Neural-network predictions for real and hypothetical materials.

Compound	Space group	Method	Lattice contribution to the static dielectric constant
B<sub>2</sub>Ca<sub>3</sub>Ga<sub>3</sub>InS<sub>12</sub>	P4/nbm, No. 125	ML-r2SCAN and r2SCAN+rVV10	6
Er<sub>2</sub>Lu<sub>14</sub>O<sub>16</sub>Se<sub>17</sub>	P-1, No. 2	ML-r2SCAN and PBEsol	13
Ni<sub>2</sub>O<sub>8</sub>SrV<sub>2</sub>	R-3, No. 148	ML-r2SCAN+U and HSE06	10
CaP<sub>2</sub>Sn	Pna2<sub>1</sub>, No. 33	ML-r²SCAN	4.4
GdIO<sub>2</sub>Pb	Cmcm, No. 63	ML-r²SCAN	14
Sr3YRhO6	R-3c	ML-r2SCAN and HSE06	9
GeSe	F-43m	ML-r2SCAN and HSE06	4.0
La2Pt2O7	Fd-3m	ML-r²SCAN	9